However they are worded, all statements below give machine-learned estimates of the named method's results, not calculations or measurements. Some random noise has been added.

[surrogate HSE06] The defect-pair binding energy for a substitutional Sr atom directly beside H at an interstitial site in silicon (remark: all defects neutral) is 2.35 eV.
The interstitial trapping energy for a single C interstitial bound to a monovacancy with three Mg substituted in its first shell in Ge (Fd-3m) (remark: all defects neutral), according to surrogate HSE06, is 3.1 eV.
With the surrogate HSE06 functional, the neutral binding energy (referenced to the two isolated neutral defects, positive if pairing is favoured) for the first-neighbour pair formed by Ca occupying one Ge site and interstitial Pt in Ge works out to about 2.0 eV.
If surrogate HSE06 is used for a complex of one vacancy and four B on adjoining lattice sites in Si with an extra Na atom between lattice sites attached, the resulting sequential binding energy (energy with which the preformed neutral cluster holds one further neutral interstitial) is about 3.39 eV.
Density functional theory with surrogate HSE06 puts the pairing energy (isolated neutral defects minus neutral pair, positive if bound) for Te on a host lattice site and a single Zr atom replacing Ge on neighbouring sites in Ge (Fd-3m) at 1.4 eV.
